Estimated by a model fitted to DFT

| Formula | Space group | System | Functional | Result |
|---|---|---|---|---|
| alpha-quartz SiO2 | P3221 | As on Si's site next to interstitial Fe | surrogate hybrid DFT (HSE06) | association energy (As_Si (q = -1) + Fe_i (q = +1) ⇌ (As_Si–Fe_i) (q = 0), positive = bound) 2.29 eV |
| hafnium oxide | Pca21 | (Be_Hf + v_O) complex | surrogate hybrid DFT (HSE06) | association energy (Fermi level at the host's own trapped hole's level, positive = bound) 1.26 eV |
| c-boron nitride | - | (Be_B + Lu_B) complex | ML-hybrid DFT (HSE06) | association energy (p-type limit, EF = Ev, positive = bound) 1.59 eV |
| theta-Al2O3 | C2/m | P on O's site next to interstitial vanadium (V, which isn't a vacancy) | ML-hybrid DFT (HSE06) | association energy (P_O (q = -1) + vanadium_i (q = +2) ⇌ (P_O–vanadium_i) (q = +1), positive = bound) 2.08 eV |
| 4H-silicon carbide | - | (Al_C + Cl_Si) complex | estimated hybrid DFT (HSE06) | association energy (p-type limit, EF = Ev, positive = bound) 0.86 eV |
| monoclinic gallium oxide | - | (I_O + H_i) complex | ML-estimated hybrid DFT (HSE06) | association energy (I_O (q = +3) + H_i (q = +1) ⇌ (I_O–H_i) (q = +4), positive = bound) -0.76 eV |
| aluminum nitride | - | (I_N + Zr_Al) complex | ML-predicted hybrid DFT (HSE06) | association energy (I_N (q = +2) + Zr_Al (q = +1) ⇌ (I_N–Zr_Al) (q = +3), positive = bound) -0.97 eV |